Learned estimates of DFT results for known or invented materials (not first-principles results):

ML-r²SCAN run on La3PdAg [R-3m] finished: reflectance at the local minimum of the reflection spectrum = 43 %
ML-r²SCAN run on SrLa3Ni2Au9 [P42/mmc, tetragonal] finished: reflectance at the local minimum of the reflection spectrum = 46 %
ML-r²SCAN run on ZrHf2InN [P4/mmm, tetragonal] finished: reflectance at the local minimum of the reflection spectrum = 43 %
ML-r²SCAN run on Y6Mg3Mo3N8 [Amm2, orthorhombic] finished: reflectance at the local minimum of the reflection spectrum = 32 %
ML-r²SCAN run on VSiAg8W [Pm-3m, cubic] finished: reflectance at the local minimum of the reflection spectrum = 53 %
ML-r²SCAN run on RaRhPF [P4/nmm] finished: reflectance at the local minimum of the reflection spectrum = 23 %
ML-r²SCAN run on Ca3Ga15Au6I [Cmce, orthorhombic] finished: reflectance at the local minimum of the reflection spectrum = 60 %
ML-r²SCAN run on FeIr6Si [Fm-3m, cubic] finished: reflectance at the local minimum of the reflection spectrum = 62 %
ML-r²SCAN run on MnCoIr4Al2 [P4/mmm, tetragonal] finished: reflectance at the local minimum of the reflection spectrum = 47 %
ML-r²SCAN run on RhCuAl2 [P4/mmm, tetragonal] finished: reflectance at the local minimum of the reflection spectrum = 35 %
ML-r²SCAN run on Ni4CuGa3 [Im-3m, cubic] finished: reflectance at the local minimum of the reflection spectrum = 33 %
ML-r²SCAN run on ZrSc5Al2Ni3Sn3 [Cmmm, orthorhombic] finished: reflectance at the local minimum of the reflection spectrum = 45 %
ML-r²SCAN run on YAlZn [P-62m] finished: reflectance at the local minimum of the reflection spectrum = 53 %
ML-r²SCAN run on Ca2DyNi5As3N2 [Pmma, orthorhombic] finished: reflectance at the local minimum of the reflection spectrum = 33 %
ML-r²SCAN run on Zr2Zn3InIr6 [P212121, orthorhombic] finished: reflectance at the local minimum of the reflection spectrum = 47 %
ML-r²SCAN run on Ca12La8Zn3In2Ag6Au4 [I4mm] finished: reflectance at the local minimum of the reflection spectrum = 49 %